Surrogate-model predictions

When one Sc atom in place of a host In atom as a nearest neighbour of a single Ga vacancy in InGaZnO4 in P2/m (an ordered alloy) is calculated with ML-estimated HSE06 (remark: shallow levels aren't counted), the +2/+1 level below the conduction band minimum is 2.86 eV.
We ran estimated HSE06 on Ba on Zr's site next to Sc on Zr's site in baddeleyite (ZrO2) (remark: shallow levels aren't counted) and found that its ε(0/-1) referenced to the valence band edge is 0.91 eV.
We ran ML-estimated HSE06 on As in place of one N atom paired with a Na interstitial in wurtzite AlN and found that its binding energy associated with As_N(+2) + Na_i(+1) → As_N–Na_i(+3) is -0.64 eV.
When Na at an interstitial site immediately neighbouring the C_i defect in β-Ga2O3 is calculated with ML-predicted HSE06 (remark: shallow levels aren't counted), the distance of the +3/+2 level below the conduction band is 2.16 eV.
We ran ML-HSE06 on La on Hf's site next to interstitial Cu in polar orthorhombic HfO2 and found that its association energy for La_Hf(-1) + Cu_i(+2) → La_Hf–Cu_i(+1) is 0.52 eV.
When Ti on O's site next to interstitial K in rutile TiO2 is calculated with ML-estimated HSE06 (remark: shallow levels aren't counted), the ε(+5/+3) above the valence band maximum is 2.51 eV.
We ran surrogate HSE06 on a complex of Zn in place of one Hf atom and interstitial N in HfZrO4 in Pc (an ordered alloy) and found that its binding energy (positive if they attract) (Zn_Hf(-2) + N_i(+2) → Zn_Hf–N_i(0)) is 1.76 eV.
When interstitial Fe next to interstitial Ni in diamond cubic Si in Fd-3m is calculated with ML-predicted HSE06 (remark: shallow levels aren't counted), the +1/0 transition level relative to the CBM (downward) is 0.4 eV.